Machine-learning estimates, not calculations

| Compound | Space group | Case | Method | Remark | Result |
|---|---|---|---|---|---|
| wurtzite GaN | - | complex of manganese replacing a gallium atom and substitutional manganese on the gallium sublattice | ML-estimated HSE06 | - | binding energy associated with Mn_Ga(0) + Mn_Ga(0) → Mn_Ga–Mn_Ga(0) 0.56 eV |
| monoclinic ZrO2 | P21/c | first-neighbour pair formed by one W atom in place of a host Zr atom and Ga at a site normally held by Zr | surrogate HSE06 | shallow levels aren't counted | -2/-3 charge-state transition energy above the VBM 5.18 eV |
| cubic BAs | - | N_As-N_i pair | ML-estimated HSE06 | shallow levels aren't counted | transition level above valence band (0/-1) 0.59 eV |
| monoclinic HfO2 | - | Ca on Hf's site next to interstitial N | surrogate HSE06 | shallow levels aren't counted | transition level above valence band (+3/+1) 0.55 eV |
| silicon | - | Au on the Si sublattice with Sc substituting for Si as its nearest neighbour | ML-predicted HSE06 | - | binding energy (positive if they attract) (Au_Si(0) + Sc_Si(-1) → Au_Si–Sc_Si(-1)) 1.18 eV |
| alpha-quartz SiO2 | - | B at a Si site next to substitutional Sb on the Si sublattice | surrogate HSE06 | shallow levels aren't counted | +1/0 thermodynamic level below the CBM 6.96 eV |
| zinc-blende GaAs | F-43m | Al_Ga-Ga_As complex | surrogate HSE06 | - | pair binding energy at total charge -1 0.1 eV |
| quartz-type GeO2 | - | zinc substituting for germanium beside tungsten substituting for germanium | estimated HSE06 | - | energy gain upon W_Ge(+2) + Zn_Ge(-1) → W_Ge–Zn_Ge(+1) 2.14 eV |
| θ-Al2O3 | - | Ca on the Al sublattice paired with substitutional Mo on the Al site at nearest-neighbour distance | ML-estimated HSE06 | shallow levels aren't counted | transition level above valence band (+1/0) 2.46 eV |
| ZnSe | F-43m | Fe_Zn + V_Zn complex, q = -1, zinc-blende | surrogate r2SCAN | - | long-range migration barrier 1.43 eV |
| wurtzite AlN | - | nearest-neighbour pair of substitutional As on the N site and the Mg-on-Al substitution | estimated HSE06 | - | binding energy (positive if they attract) (between neutral defects) 1.48 eV |
| α-Ge | - | 1NN complex of a single Si atom replacing Ge with the O_Ge substitutional defect | ML-estimated HSE06 | - | stabilization energy of the pair in O_Ge(-1) + Si_Ge(0) → O_Ge–Si_Ge(-1) 0.5 eV |
| alpha-SnO | - | nearest-neighbor pair of S replacing an O atom and Na substituting for Sn | ML-predicted HSE06 | - | charge-neutral pair binding energy 0.34 eV |
| HfSiO4 | I41/amd | interstitial palladium diffusion, zircon-type, charge +1 | ML-predicted r2SCAN | - | long-range migration barrier 0.47 eV |
| In0.5Ga0.5As, with In and Ga in alternate (001) planes (the real alloy is mostly random) | - | Mg-on-Ga substitution and one Nb atom in place of a host In atom side by side | ML-HSE06 | shallow levels aren't counted | position of the +1/-1 level above the VBM 0.55 eV |
| zinc-blende SiGe | F-43m | As_Ge-V_Si pair, an ordered alloy | ML-HSE06 | - | binding energy with the Fermi level at mid-gap 1.15 eV |
| AlAs | F-43m | Sb on Al moving with a neighbouring V_Al in charge state -1, zinc-blende | ML-estimated HSE06 | - | diffusion barrier 2.15 eV |
| 4H-SiC | P63mc | Cl_C-Te_Si complex | ML-predicted HSE06 | shallow levels aren't counted | ε(+4/+3) measured down from the conduction band edge 2.82 eV |
| zinc-blende GaP | - | F on P's site next to interstitial F | ML-estimated HSE06 | - | complex binding energy, F_P(+2) + F_i(-1) → F_P–F_i(+1) 2.54 eV |
| YF3 | - | Ta interstitial, q = +3, orthorhombic | ML-estimated r2SCAN | - | migration barrier 1.83 eV |
| ZnS | F-43m | mobile interstitial W with charge +6, zinc-blende | estimated r2SCAN | - | activation energy for migration 1.97 eV |
| β-Ga2O3 | - | Li on the Ga sublattice immediately neighbouring substitutional Cl on the O site | ML-estimated HSE06 | shallow levels aren't counted | position of the +1/0 level above the VBM 1.15 eV |
| InGaZnO4 | P2/m | Na on Ga's site next to Sn on In's site, an ordered alloy | surrogate HSE06 | shallow levels aren't counted | +1/0 thermodynamic level (from VBM) 0.49 eV |
| fluorite CaF2 | - | phosphorus in place of one calcium atom paired with a missing fluorine atom | estimated HSE06 | shallow levels aren't counted | (-1/-2) level measured from the valence band maximum 7.31 eV |